Rough figures, taken from calculations and perturbed at random.

The approximate DFT (r2SCAN) data give the energy barrier for three-dimensional migration for Sc migration by the vacancy mechanism in Y2O3 (Ia-3, bixbyite, on Y's site, paired with a vacancy of Y, charge -3) as about 2.65 eV.
Applied to Ptᵢ diffusion in gallium oxide (Ga₂O₃) (C2/m, β-phase, doubly positive), approximate DFT (r2SCAN) gives the energy barrier for migration along [0 1 0] as 1.0 eV.
[approximate hybrid DFT (HSE06)] The energy barrier for three-dimensional migration for N migration by the interstitial mechanism in ZnTe (F-43m, zinc-blende, charge 0, unpaired electrons: 1) (remark: The search reached its limit of time before it had tried every likely hop, so a lower path is likelier than usual) is 0.7 eV.
Based on approximate DFT (r2SCAN), the energy barrier for three-dimensional migration for Feᵢ diffusion in aluminum arsenide (AlAs) (net charge 0, unpaired electrons: 2) is estimated at 0.3 eV.
For diffusion of S-site N via S vacancies in zinc sulfide (ZnS) (F4̄3m, zinc-blende, singly positive), the energy barrier for three-dimensional migration at the approximate hybrid DFT (HSE06) level of theory is 2.82 eV.
According to approximate DFT (r2SCAN), the Em in the (1 0 0) plane for Si migration by the interstitial mechanism in HfO2 (P21/c, monoclinic, charge +4) equals 2.44 eV.
We report the approximate DFT (r2SCAN) Em in the (0 0 1) plane for Ni migration by the interstitial mechanism in BeO (P63mc, wurtzite, charge +2, unpaired electrons: 2) as about 1.37 eV.
If you need the Em in the (0 0 1) plane for La migration by the vacancy mechanism in GaN (P63mc, wurtzite, on Ga's site, paired with a vacancy of Ga, charge -3), approximate DFT (r2SCAN) gives 2.87 eV.
Checked the approximate DFT (r2SCAN) energy barrier for three-dimensional migration for Ta migration by the vacancy mechanism in ZrN (Fm-3m, rock-salt, on Zr's site, paired with a vacancy of Zr) and got 4.48 eV.
Note on diffusion of In-site Ti via In vacancies in indium oxide (In₂O₃) (Ia3̄, bixbyite, doubly negative) (remark: The lowest form's or the saddle's largest moves, in the smaller cell and then in HSE06, add up to over 0.8 Å, so HSE06's value is less sure): energy barrier for three-dimensional migration with approximate hybrid DFT (HSE06) is about 2.7 eV.
In the approximate DFT (r2SCAN) description of C migration by the vacancy mechanism in LiTaO3 (R3c, rhombohedral, on O's site, paired with a vacancy of O, charge 0) (remark: The lowest form's or the saddle's largest moves, in the smaller cell and then in HSE06, add up to over 0.8 Å, so HSE06's value is less sure), the Em in the (0 0 1) plane is 2.37 eV.
In approximate DFT (r2SCAN), the Em in the (0 0 1) plane associated with C migration by the interstitial mechanism in YOF (R-3m, rhombohedral, charge -2) (remark: At the highest saddle the closed shell isn't the lowest electronic state) is 2.86 eV.
The approximate hybrid DFT (HSE06) functional places the energy barrier for three-dimensional migration for Ruᵢ diffusion in boron arsenide (BAs) (F4̄3m, zinc-blende, net charge 0, unpaired electrons: 2) at about 2.31 eV.
